Task: estimate the ML-r²SCAN with hybrid band edges result for amorphous Ti0.6Hf0.4O2 on monolayer MoS2 (remark: a learned potential made the glass; this method failed a lab check).
Answer: electron tunneling barrier 0.94 eV

Q: What does ML-r²SCAN, quasi-harmonic to first order give for triclinic C16H12N2O8Zn in P-1?
A: The r2SCAN-calculated average linear thermal expansivity at T = 300 K is 14.6 ppm/K.